# A fitted model's guesses for materials that may not exist

Calculations on rhombohedral InSe (0001)/perovskite CaSnO3 (010) with ML-r²SCAN+rVV10 with HSE06 band edges yield a valence band offset of InSe with respect to CaSnO3 of 1.38 eV.
Calculations on trigonal SrTiSi2O7 in P-31m with ML-r²SCAN+U yield an estimated VBM–CBM gap of 3.50 eV.
Calculations on rhombohedral Gd2CTe in R-3m with ML-r²SCAN yield a bulk modulus of 84 GPa.
Calculations on amorphous Ge27Te65Se8 with ML-r²SCAN+D3 (remark: a learned potential made the glass) yield a ΔEf of 0.04 eV per atom.
With ML-RPBE, we obtain for the (0001) surface plane of trigonal SbSe in P-3m1 a RPBE-calculated hydrogen adsorption energy ΔE_H* of 1.08 eV.
Calculations on Bi on As's site in Li2CuAsS4 in I-4 (in the growth that favours it most) with ML-r²SCAN+rVV10 with HSE06 band edges (remark: further charges may be stable) yield a formation energy (EF = Eg/2) of 0.93 eV.
With ML-r²SCAN, we obtain for the (114) surface of HfNi12Sc3 in P4/mmm a surface energy of 2.14 J/m².
With ML-r²SCAN, we obtain for Ni2In3 on BP(001) an areal energy density of the interface of 1.21 J/m².
With ML-HSE06, we obtain for triclinic C14H14N4O6 in P-1 an estimated VBM–CBM gap of 3.34 eV.
With ML-DD-RSH-CAM with spin-orbit coupling, we obtain for tetragonal Pd2OF2 in I41/amd an estimated VBM–CBM gap of 3.99 eV.
Calculations on GaAs0.125Sb0.875/In0.8125Ga0.1875As0.625P0.375 on In0.125Al0.875Sb(001) with ML-HSE06 + SOC (remark: this method failed a lab check) yield a valence band offset of GaAs0.125Sb0.875 with respect to In0.8125Ga0.1875As0.625P0.375 of 0.49 eV.
Calculations on the Ga0.125Al0.875Sb/InAs heterojunction, (001) orientation, at the in-plane lattice constant of InP with ML-HSE06 + SOC (remark: this method failed a lab check) yield a conduction band offset of InAs with respect to Al0.875Ga0.125Sb of -1.05 eV.
With ML-HSE06, we obtain for ZnInAlTe4 in I-4 an estimated VBM–CBM gap of 1.96 eV.
With ML-r²SCAN+rVV10 with HSE06 band edges, we obtain for Cu (001) in contact with La-terminated La2SiO5 (010) a barrier height ΦBn of 2.33 eV.
With ML-rev-vdW-DF2, we obtain for triclinic CaLaMgTaO6 in P1 a formation enthalpy of -3.31 eV per atom.
With ML-HSE06 + SOC, we obtain for Al0.3125Ga0.6875As/In0.3125Al0.6875As0.9375P0.0625 on GaAs(001) (remark: this method failed a lab check) a valence band offset of Al0.3125Ga0.6875As with respect to In0.3125Al0.6875As0.9375P0.0625 of 0.10 eV.
Calculations on the H interstitial in orthorhombic W2Se2SO in Fmm2 with ML-DD-RSH-CAM (remark: further charges may be stable) yield an E(+/0) - E_VBM of 1.25 eV.
Calculations on an As-on-Rb antisite in orthorhombic Rb2Zn5As4 in Cmcm (growth conditions giving the lowest defect formation energy) with ML-r²SCAN with HSE06 band edges (remark: further charges may be stable) yield a formation energy (EF = Eg/2) of 1.42 eV.
Calculations on the (110) surface of Pd2TiB in Fm-3m with ML-r²SCAN yield an electron work function of 4.30 eV.
Calculations on hexagonal Be15Si4B6N6 in P63 with ML-r²SCAN yield a formation enthalpy of -0.50 eV per atom.
Calculations on the (0001) surface plane of rhombohedral CaSnO3 in R-3 with ML-r²SCAN yield a surface energy of 0.88 J/m².
With ML-HSE06 + SOC, we obtain for Al0.1875Ga0.8125As0.25Sb0.75/Ge0.875Sn0.125 on GaAs(110) (remark: this method failed a lab check) a valence band offset of Al0.1875Ga0.8125As0.25Sb0.75 with respect to Ge0.875Sn0.125 of -0.04 eV.
Calculations on the (1 1 2) surface plane of orthorhombic TmIr3Si2 in Imma with ML-r²SCAN yield a surface energy of 2.01 J/m².
With ML-r²SCAN, we obtain for hexagonal La3CuAl3Ga2 in P-62m a free-carrier plasma frequency of 2.73 eV.